Approximate values: calculated results with some random noise added.

For the partitioning energy (bulk In0.5Al0.5As minus bulk InP) for F as an interstitial at the interface of In0.5Al0.5As on InP(001) (1.43×10¹⁴ per cm²), the approximate DFT (r2SCAN) value is -0.5 eV.
Note on Sb replacing Ge or Si at the interface between Si0.75Ge0.25 and the Si(110) substrate (1.19×10¹⁴/cm²) (remark: the alloy is an ordered stand-in): energy to move the dopant from the silicon interior to the Si0.75Ge0.25 interior with approximate hybrid DFT (HSE06) is 0.04 eV.
The approximate DFT (r2SCAN) number for the partitioning energy (bulk In0.5Al0.5As minus bulk InP) of Fe_Al or Fe_In at the In0.5Al0.5As/InP(001) interface (1.43×10¹⁴/cm²) is about 0.02 eV.
This section concerns Mg_Al or Mg_Ga at the Al0.25Ga0.75As/GaAs(001) interface (1.56×10¹⁴/cm²), whose partitioning energy (bulk Al0.25Ga0.75As minus bulk GaAs) in approximate hybrid DFT (HSE06) is 0.05 eV.
Q: What is the approximate DFT (r2SCAN) partitioning energy (bulk In0.5Ga0.5As minus bulk InP) for H as an interstitial at the interface of In0.5Ga0.5As on InP(001) (1.43×10¹⁴ per cm²)? A: 0.03 eV.
Estimated solute energy difference (germanium interior minus silicon interior) for interstitial O at the Ge/Si(001) interface (1.69×10¹⁴/cm²) (remark: a nearly equal site gives another shift) (approximate DFT (r2SCAN)): 1.59 eV.
Property: partitioning energy (bulk Al0.25Ga0.75As minus bulk GaAs); system: substitutional Bi on the As site at the Al0.25Ga0.75As/GaAs(001) interface (1.56×10¹⁴/cm²); approximate DFT (r2SCAN) value: 0.19 eV.
In this work, the partitioning energy (bulk In0.5Al0.5P minus bulk In0.5Ga0.5P) for beryllium incorporated on aluminum, gallium or indium sites at the interface between In0.5Al0.5P and the In0.5Ga0.5P(001) substrate (1.55×10¹⁴/cm²) at the approximate hybrid DFT (HSE06) level is 0.13 eV.
Going by approximate DFT (r2SCAN), the partitioning energy (bulk Al0.25Ga0.75N minus bulk GaN) for Sn_Al or Sn_Ga at the Al0.25Ga0.75N/GaN(0001) interface (2.85×10¹⁴/cm²) should be -0.04 eV.
Checked the approximate DFT (r2SCAN) energy to move the dopant from the silicon interior to the Si0.5Ge0.5 interior for Te in place of Ge or Si at the interface of Si0.5Ge0.5 on Si(001) (1.69×10¹⁴ per cm²) (remark: the alloy is an ordered stand-in) and got about -0.07 eV.
Approximate DFT (r2SCAN) partitioning energy (bulk AlN minus bulk GaN) for substitutional As on the N site at the AlN/GaN(0001) interface (2.85×10¹⁴/cm²): 1.71 eV.
Evaluating the partitioning energy (bulk In0.5Al0.5P minus bulk In0.5Ga0.5P) for silicon incorporated on aluminum, gallium or indium sites at the interface between In0.5Al0.5P and the In0.5Ga0.5P(001) substrate (1.55×10¹⁴/cm²) with approximate hybrid DFT (HSE06) gives 0.25 eV.
Evaluating the energy to move the dopant from the silicon interior to the Si0.5Ge0.5 interior for the sodium interstitial defect at the interface formed by Si0.5Ge0.5 on the (110) face of silicon (1.19×10¹⁴/cm²) (remark: the alloy is an ordered stand-in) with approximate DFT (r2SCAN) gives about -0.3 eV.
The short answer is that the approximate DFT (r2SCAN) partitioning energy (bulk In0.5Al0.5As minus bulk InP) for Sb_As or Sb_P at the In0.5Al0.5As/InP(001) interface (1.43×10¹⁴/cm²) is about 0.1 eV.
The approximate hybrid DFT (HSE06) number for the energy to move the dopant from the silicon interior to the Si0.5Ge0.5 interior of P replacing Ge or Si at the interface between Si0.5Ge0.5 and the Si(110) substrate (1.19×10¹⁴/cm²) (remark: the alloy is an ordered stand-in) is about -0.02 eV.
Here the energy to move the dopant from the silicon interior to the Si0.75Ge0.25 interior for the copper interstitial defect at the interface formed by Si0.75Ge0.25 on the (110) face of silicon (1.19×10¹⁴/cm²) (remark: the alloy is an ordered stand-in) is given by approximate hybrid DFT (HSE06) as 0.08 eV.
The table lists the approximate hybrid DFT (HSE06) energy to move the dopant from the silicon interior to the Si0.75Ge0.25 interior for Bi replacing Ge or Si at the interface between Si0.75Ge0.25 and the Si(110) substrate (1.19×10¹⁴/cm²) (remark: the alloy is an ordered stand-in) as -0.05 eV.
Within the approximate hybrid DFT (HSE06) approximation, the partitioning energy (bulk In0.5Ga0.5P minus bulk GaAs) for Bi in place of As or P at the interface of In0.5Ga0.5P on GaAs(001) (1.56×10¹⁴ per cm²) takes the value about 0.15 eV.
